Estimated by a model fitted to DFT

## Mg(0001) on Ti-ended Ti2SC(0001) (211 MAX structure)
ML-r2SCAN+rVV10 results
remark: this method has passed no lab check, and failed one on pairs that react
ideal work of separation (W_sep): 2.6 J m-2

## P-6m2 WN(10-10) on P-3m1 Ba5Ta4O15(0001)
ML-r2SCAN+rVV10 results
remark: this method failed a lab check: work of separation
separation work: 0.6 J m-2

## Zn (0001) (P63/mmc) deposited on Nb5Te4 (110) (I4/m)
ML-r2SCAN+rVV10 results
separation work: 0.8 J m-2

## RhSi (110) (P213) deposited on Nb2AlC (0001) (P63/mmc)
ML-r2SCAN+rVV10 results
separation work: 4.4 J m-2

## C2/c BiO2(100) on Pnma CaTiO3(100)
ML-r2SCAN+rVV10 results
separation work: 0.6 J m-2

## In (101) (I4/mmm) deposited on VNi3 (101) (I4/mmm)
ML-r2SCAN+rVV10 results
separation work: 3.3 J m-2

## I4/mmm BaO2(110) on P42/mnm SnO2(110)
ML-r2SCAN+rVV10 results
separation work: 0.9 J m-2

## InI (010) (Cmcm) deposited on Li2AgSb (100) (F-43m)
ML-r2SCAN+rVV10 results
separation work: 0.7 J m-2

## Nb2C (100) (Pnma) deposited on TlAgTe (100) (Pnma)
ML-r2SCAN+rVV10 results
remark: this method failed a lab check: work of separation
separation work: 2.1 J m-2

## MgMoN2 (0001) (P63/mmc) deposited on ScAl3N4 (010) (Cm) [wurtzite (11-20)]
ML-r2SCAN+rVV10 results
separation work: 2.3 J m-2

## Fddd TiGe2(111) on Pnma LaInO3(001)
ML-r2SCAN+rVV10 results
remark: this method failed a lab check: work of separation
separation work: 1.4 J m-2

## ScNi2 (100) (Fd-3m) deposited on YPd3 (111) (Pm-3m)
ML-r2SCAN+rVV10 results
separation work: 3.4 J m-2

## BeAl2O4 (101) (olivine structure) covered by Mg (0001)
ML-r2SCAN+rVV10 results
remark: this method failed a lab check: a work of adhesion's change between two substrates
ideal work of separation (W_sep): 1.3 J m-2

## ZrSi (001) (Cmcm) deposited on CdS (110) (F-43m)
ML-r2SCAN+rVV10 results
remark: this method failed a lab check: work of separation
separation work: 1.4 J m-2

## P-62m CaAgAs(10-10) on Fm-3m Ar(111)
ML-r2SCAN+rVV10 results
separation work: 0.2 J m-2

## TaN (11-20) (P-62m) deposited on NbRh3 (110) (Pm-3m)
ML-r2SCAN+rVV10 results
separation work: 3.2 J m-2